* K2O3Si (space group Cmcm), (131) face: an ML model of the study of adsorption in HSE06+D4 (starting from r²SCAN's structures) energy of adsorption of OH from the D4-corrected HSE06 hybrid functional 1.1 eV
* amorphous Zr92Ba8 oxynitride with 23% N: ML-r²SCAN+rVV10 (remark: a learned potential made the glass) Young's modulus of elasticity 130 GPa